At the ML-r²SCAN+U level, Rh₂VMoO₆ (space group R3, no. 146) (remark: without LO-TO splitting) shows a top optical phonon of 652 cm⁻¹.

According to ML-r2SCAN, Pm/Gd site exchange in FePmGdZn (space group P4mm, no. 99) (charge: 0) has an energy to exchange two nearby atoms of 0.03 eV.

At the ML-r2SCAN level, a dilute solid solution of copper in fcc gold shows a heat of solution from its element of 0.02 eV.

At the ML model of a dielectric-dependent hybrid + SOC level, the interface of SrGeO₃ with CaSnO₃, pseudomorphic on GdScO₃(001) (remark: this method failed a lab check) shows an electron barrier from the first layer into the second of 1.93 eV.

According to ML-r2SCAN, a largely disordered NiTa gate electrode on amorphous HfO₂, interfacial oxygen 2 nm⁻² (remark: a learned potential made the glass) has a unrelaxed work of separation of 3.51 J/m².

According to ML-r²SCAN+rVV10, Cs2RbInSb2 (space group Ibam) has a mean electron mass of 0.44 electron masses.

According to ML-r2SCAN, amorphous Si74C11N9Ta6 at 2.233 g/cm³ (remark: a learned potential made the glass) has a static dielectric constant of 17.1.

At the ML-HSE06 level, a (110) slab of ordered GeSe₀.₅S₀.₅ (space group Pmn2₁, no. 31) (from the bulk band edges) shows an ionization potential of 5.30 eV.

At the ML-r2SCAN level, TlCrS₃ (space group C2/c, no. 15) shows a hole mass of 1.29 m_e.

At the ML-r²SCAN+rVV10 level, Pt(111) on an InTaO₄(010) substrate (remark: this method failed a lab check) shows a work of separation of 1.34 J/m².

At the ML-HSEsol level, Ga2Ir3Se4 (space group P21/c) (remark: without LO-TO splitting) shows a top optical phonon of 295 cm⁻¹.

According to ML-r2SCAN, ZrFe₃Ni₂₈ (space group P4/mmm, no. 123) has an energy of formation of -0.07 eV per atom.

At the ML-r²SCAN+rVV10 with HSE06 band edges level, a B-for-As substitution in barium hexafluoroarsenate (space group P1, no. 1) (at the allowed chemical potentials that minimize its formation energy) (remark: further charges may be stable) shows a formation energy with Fermi level in mid gap of 1.95 eV.

According to ML-r²SCAN+rVV10, C₂₁H₁₅OS₂ (space group P1̄, no. 2) has a mean electron mass of 3.8 electron masses.

According to ML-r2SCAN, Ge₀.₅₃Te₀.₂₈Zn₀.₁₉Ox glass (remark: a learned potential made the glass) has a static dielectric constant of 10.6.

At the ML-HSE06 + SOC level, the interface of GaAs with ZnₓMg₁₋ₓS (x = 0.125), pseudomorphic on Ge(110) (remark: this method failed a lab check) shows an electron barrier from the first layer into the second of 0.43 eV.